# Estimates from a network trained on simulations for materials that may not exist

AgNbO5Ti (space group Cm) by ML-r2SCAN+rVV10 → formation energy -2.56 eV per atom